A fitted model's guesses (not first-principles results):

Compound; Symmetry; System; Functional; Remark; Result
V impurity in Al at T = 600 K; -; -; ML-r2SCAN meta-GGA; -; GB segregation free energy -0.22 eV
PtNi bilayer; -; -; ML-r2SCAN+rVV10; this method failed a lab check; reversible work of separation per unit interface area 0.444 J/m^2
NaF(100)/Sb2Te(0001) junction; -; -; ML-r2SCAN+rVV10; this method failed a lab check; work of separation (WoS) 0.24 J/m^2
MnNi5Si; P4/mmm; -; ML-r2SCAN meta-GGA; -; electron-phonon resistivity at 300 K 10.7 micro-ohm cm
amorphous Si83C8O9 oxide; -; -; ML-r2SCAN+rVV10; a learned potential made the glass; mass density (ρ) 2.25 g cm⁻³
InP/Si0.46875Ge0.40625Sn0.125 heterojunction, strained to Ge (110); -; -; ML-HSE06 + SOC; this method failed a lab check; conduction band discontinuity ΔE_c (positive if higher in the second layer) -0.04 eV
PbBe2N2; P-3m1; (01-11) surface; ML-r2SCAN meta-GGA; -; ionization potential (IP) 3.66 eV
Cd2Si2BiTeAuS4; P4/nmm; -; ML-r2SCAN meta-GGA; -; compression modulus 44.4 GPa
BiNiCrO5; P2_1/c; -; ML-r2SCAN+U; -; valence-band hole effective mass 5.1 m0
BaAg2MgV2O8; P-3; hydrogen at an interstitial site; ML-r2SCAN with HSE06 band edges; further charges may be stable; (-/0) CTL above the VBM 3.78 eV
BaF2(110)/B6As(10-11) heterostructure, fit 3; -; -; ML-r2SCAN+rVV10 with HSE06 band edges; -; valence band discontinuity ΔE_v (positive if higher in the film) -1.39 eV
TiC(100)/1L-MoSi2N4; -; -; ML-r2SCAN+rVV10 with HSE06 band edges; this method failed a lab check; electron injection barrier 0.77 eV
monolayer BiOI on 1T-TaSe2; -; -; ML-r2SCAN+rVV10 with HSE06 band edges; this method failed a lab check; electron injection barrier 0.20 eV
Ni4Ta2O9; P-3c1; -; ML-r2SCAN+U; -; predicted electronic band gap 3.48 eV
MnInPd; P3m1; -; ML-r2SCAN, quasi-harmonic to first order; -; r2SCAN-calculated average linear thermal expansivity at T = 300 K 16.7 ×10⁻⁶ K⁻¹
film of YGa6 on GaN(000-1); -; -; ML-r2SCAN with HSE06 band edges; this method failed a lab check; electron injection barrier 0.73 eV
film of CoIn3 on H-terminated diamond(001); -; -; ML-r2SCAN with HSE06 band edges; this method failed a lab check; electron injection barrier 4.91 eV
amorphous Hf49Co45Lu6 oxide; -; -; ML-r2SCAN+rVV10; a learned potential made the glass; modulus of elasticity in tension 128 GPa
V8N(100)/GaP(110) junction; -; -; ML-r2SCAN+rVV10; this method failed a lab check; work of separation (WoS) 3.34 J/m^2
V3Al (111) surface; Cmcm; -; ML-r2SCAN meta-GGA; -; electron work function 4.12 eV
Li2ZrN2; Pm; -; ML-r2SCAN meta-GGA; -; valence-band hole effective mass 0.82 m0
Fm-3m Pt(100) on R-3m Bi2Te3(0001); -; -; ML-r2SCAN+rVV10 with HSE06 band edges; this method failed a lab check; electron injection barrier -0.49 eV
Ba6Fe3Sn4Bi3; F-43m; -; ML-r2SCAN, quasi-harmonic to first order; -; r2SCAN-calculated average linear thermal expansivity at T = 300 K 18.0 ×10⁻⁶ K⁻¹
Hg7Cd5 (001) surface; C2/m; -; ML-r2SCAN meta-GGA; -; electron work function 4.10 eV